Calculated results with some random noise added

We ran approximate HSE06 on a complex of one Ga atom in place of a host Al atom and one Zr atom in place of a host Al atom at nearest-neighbour separation in α-Al2O3 [R-3c] and found that its complex binding energy, Ga_Al(0) + Zr_Al(-1) → Ga_Al–Zr_Al(-1) is 1.86 eV.

We ran approximate HSE06 on a V_O vacancy beside a F atom occupying an O site in HfO2 [Pca21] and found that its complex binding energy for total charge +3 is -0.27 eV.

When Hf on the Al site paired with a N vacancy in wurtzite AlN is calculated with approximate HSE06, the binding energy (positive if they attract) (Fermi level at the conduction band's bottom) is 3.58 eV.

We ran approximate HSE06 on B occupying one Si site as a nearest neighbour of one Al atom in place of a host Si atom in 4H-SiC and found that its fixed-charge binding energy for Al_Si(0) + B_Si(0) → Al_Si–B_Si(0) is 0.25 eV.

When the B_Si-Zn_Si pair in silicon is calculated with approximate HSE06, the transition level above valence band (-1/-2) is 0.6 eV.